{"formula": "double-layer LiB(OH)₄", "xc": "ML-r2SCAN+rVV10", "remark": "this method failed a lab check", "ideal work of separation [J/m^2]": 0.574}
{"formula": "bilayer As3Se4", "xc": "ML-r2SCAN+rVV10", "remark": "this method failed a lab check", "ideal work of separation [J/m^2]": 0.317}
{"formula": "bilayer GeSb2Se4", "xc": "ML-r2SCAN+rVV10", "remark": "this method failed a lab check", "ideal work of separation [J/m^2]": 0.322}
{"formula": "double-layer V₂Te₂O₇F₂", "xc": "ML-r2SCAN+rVV10", "remark": "this method failed a lab check", "ideal work of separation [J/m^2]": 0.795}
{"formula": "double-layer SeSb₂Te₄", "xc": "ML-r2SCAN+rVV10", "remark": "this method failed a lab check", "ideal work of separation [J/m^2]": 0.330}
{"formula": "double-layer NaW₂O₂Br₆", "xc": "ML-r2SCAN+rVV10", "remark": "this method failed a lab check", "ideal work of separation [J/m^2]": 0.242}
{"formula": "double-layer CaCl₂(H₂O)₂", "xc": "ML-r2SCAN+rVV10", "remark": "this method failed a lab check", "ideal work of separation [J/m^2]": 0.410}
{"formula": "bilayer Mg2Ga2Te5", "xc": "ML-r2SCAN+rVV10", "remark": "this method failed a lab check", "ideal work of separation [J/m^2]": 0.245}
{"formula": "double-layer Ni₃S₄", "xc": "ML-r2SCAN+rVV10", "remark": "this method failed a lab check", "ideal work of separation [J/m^2]": 0.483}
{"formula": "double-layer Lu₂CCl₂", "xc": "ML-r2SCAN+rVV10", "remark": "this method failed a lab check", "ideal work of separation [J/m^2]": 0.236}
{"formula": "bilayer ZrTiO4", "xc": "ML-r2SCAN+rVV10", "remark": "this method failed a lab check", "ideal work of separation [J/m^2]": 0.411}
{"formula": "bilayer TaFe2Te3", "xc": "ML-r2SCAN+rVV10", "remark": "this method failed a lab check", "ideal work of separation [J/m^2]": 0.340}
{"formula": "double-layer As₂SeO₆", "xc": "ML-r2SCAN+rVV10", "remark": "this method failed a lab check", "ideal work of separation [J/m^2]": 0.372}
{"formula": "double-layer SbS", "xc": "ML-r2SCAN+rVV10", "remark": "this method failed a lab check", "ideal work of separation [J/m^2]": 0.353}
{"formula": "double-layer Ni(SeH)₂", "xc": "ML-r2SCAN+rVV10", "remark": "this method failed a lab check", "ideal work of separation [J/m^2]": 0.417}
{"formula": "double-layer AlBr₃", "xc": "ML-r2SCAN+rVV10", "remark": "this method failed a lab check", "ideal work of separation [J/m^2]": 0.166}
{"formula": "bilayer AlO(OH)", "xc": "ML-r2SCAN+rVV10", "remark": "this method failed a lab check", "ideal work of separation [J/m^2]": 0.931}
{"formula": "double-layer Ta₂Se₃", "xc": "ML-r2SCAN+rVV10", "remark": "this method failed a lab check", "ideal work of separation [J/m^2]": 0.356}
{"formula": "double-layer GeNbS₄", "xc": "ML-r2SCAN+rVV10", "remark": "this method failed a lab check", "ideal work of separation [J/m^2]": 0.310}
{"formula": "double-layer ScO(OH)", "xc": "ML-r2SCAN+rVV10", "remark": "this method failed a lab check", "ideal work of separation [J/m^2]": 0.713}
{"formula": "double-layer NbMoS₄", "xc": "ML-r2SCAN+rVV10", "remark": "this method failed a lab check", "ideal work of separation [J/m^2]": 0.379}
{"formula": "double-layer ThNI", "xc": "ML-r2SCAN+rVV10", "remark": "this method failed a lab check", "ideal work of separation [J/m^2]": 0.277}
{"formula": "double-layer ZrTiSe₄", "xc": "ML-r2SCAN+rVV10", "remark": "this method failed a lab check", "ideal work of separation [J/m^2]": 0.310}
{"formula": "bilayer PbS", "xc": "ML-r2SCAN+rVV10", "remark": "this method failed a lab check", "ideal work of separation [J/m^2]": 0.388}
{"formula": "double-layer TaMoS₄", "xc": "ML-r2SCAN+rVV10", "remark": "this method failed a lab check", "ideal work of separation [J/m^2]": 0.376}
{"formula": "double-layer Sr(OH)₂", "xc": "ML-r2SCAN+rVV10", "remark": "this method failed a lab check", "ideal work of separation [J/m^2]": 0.477}
{"formula": "double-layer MnBr₂", "xc": "ML-r2SCAN+rVV10", "remark": "this method failed a lab check", "ideal work of separation [J/m^2]": 0.195}
{"formula": "double-layer VS₂Br₂", "xc": "ML-r2SCAN+rVV10", "remark": "this method failed a lab check", "ideal work of separation [J/m^2]": 0.220}
{"formula": "double-layer ThTe₂", "xc": "ML-r2SCAN+rVV10", "remark": "this method failed a lab check", "ideal work of separation [J/m^2]": 0.255}
{"formula": "double-layer Cr₂NiTe₄", "xc": "ML-r2SCAN+rVV10", "remark": "this method failed a lab check", "ideal work of separation [J/m^2]": 0.434}
{"formula": "double-layer ScTe₂", "xc": "ML-r2SCAN+rVV10", "remark": "this method failed a lab check", "ideal work of separation [J/m^2]": 0.349}
{"formula": "double-layer AgC₂N₂H₂Se₂Cl", "xc": "ML-r2SCAN+rVV10", "remark": "this method failed a lab check", "ideal work of separation [J/m^2]": 0.308}